# Values estimated by a neural network for possibly hypothetical materials

ML-r²SCAN+rVV10 with HSE06 band edges run on SrMoO4(001)–NiAl(110) interface finished: electron barrier = 0.76 eV
ML-r²SCAN+rVV10 with HSE06 band edges run on KTaO3(110)–Ir(111) interface finished: electron barrier = 0.14 eV
ML-r²SCAN+rVV10 with HSE06 band edges run on Ru(0001) on YF3(010) (β-YF3 structure) finished: electron barrier = 3.81 eV
ML-r²SCAN+rVV10 with HSE06 band edges run on PbWO4(101)–Bi(0001) interface finished: electron barrier = 2.06 eV
ML-r²SCAN+rVV10 with HSE06 band edges run on MgF2(100)–Al3Sc(111) interface finished: electron barrier = 2.34 eV
ML-r²SCAN+rVV10 with HSE06 band edges run on Si2N2O(110)–Zn(0001) interface finished: electron barrier = 4.07 eV
ML-r²SCAN+rVV10 with HSE06 band edges run on Sb(0001) on BaWO4(101) (scheelite structure) finished: electron barrier = 3.63 eV
ML-r²SCAN+rVV10 with HSE06 band edges run on CuPd(110) on La2O3(0001) (A-type sesquioxide structure) finished: electron barrier = 2.67 eV
ML-r²SCAN+rVV10 with HSE06 band edges run on Au(111) on ThO2(111) (fluorite structure) finished: electron barrier = 3.35 eV
ML-r²SCAN+rVV10 with HSE06 band edges run on Y(0001) on TiO2(110) (rutile structure) finished: electron barrier = 0.31 eV
ML-r²SCAN+rVV10 with HSE06 band edges run on TiO2-terminated SrTiO3(001)–CuZn(110) interface finished: electron barrier = 0.30 eV
ML-r²SCAN+rVV10 with HSE06 band edges run on PbF2(111)–Tl(0001) interface finished: electron barrier = 1.72 eV
ML-r²SCAN+rVV10 with HSE06 band edges run on β-gallia-structured Ga2O3(010)–Ag(001) interface finished: electron barrier = 1.41 eV
ML-r²SCAN+rVV10 with HSE06 band edges run on NiAl(110) on ZnO(11−20) (wurtzite structure) finished: electron barrier = -0.07 eV
ML-r²SCAN+rVV10 with HSE06 band edges run on CaZrO3(001)–Cu(111) interface finished: electron barrier = 1.91 eV
ML-r²SCAN+rVV10 with HSE06 band edges run on 4H-structured SiC(11−20)–Co(0001) interface finished: electron barrier = 1.49 eV